Estimates, from a fitted model

# ML-estimated formation enthalpy [eV atom⁻¹]; ML-estimated Debye temperature [K]; ML-estimated melting point [K]
CaIn4O7: -2.16, 410, 2000
Nb0.3Ti0.7: -0.02, 230, 1700
RbCrO2 [R3m]: -2.09, 460, 1800
Ge0.7252Ti0.0148V0.21O2: -2.03, 470, 1300
CrSm2O2: -2.52, 350, 2100
Si0.04Sc0.96Pd: -0.93, 300, 1800
Ge2Gd2Se5: -1.25, 220, 1300
Zn17FeSb5: -0.06, 240, 710
NaAs: -0.40, 240, 860
Cs2O14Se3Te2: -1.19, 230, 900
LuB(SbO4)2: -2.34, 420, 1600
YBi3: -0.52, 130, 1000
BaMgCdH6: -0.29, 320, 840
Ni3As: -0.32, 330, 1200
Rb3Na: 0.03, 69, 330
CuI2: -0.23, 130, 650
Ca3P4O13: -2.99, 510, 1400
Ag(W3S4)2: -0.57, 240, 1700
Mg1.3Fe1.7O4: -2.26, 630, 1900
Al67Cu19.8Si13.2: -0.14, 450, 950
B3Ni2Ge7: -0.11, 400, 1000
Yb5P3: -1.32, 240, 1800
Sm2Eu12Ta2Si3O20: -3.15, 340, 2100
H2Ni: 0.01, 590, 900
Ca1.23Co0.77GeO4: -2.40, 410, 1700
MoCl6: -0.88, 170, 390
TaC0.9163Sn0.0797 [Fm-3m]: -0.69, 510, 3500
NaCs2FO: -1.95, 180, 810
Hf3Sn: -0.39, 200, 2100
InRu3SbTl3F24: -2.13, 180, 630
KC3: 0.11, 280, 1100
SeH2: -0.06, 170, 300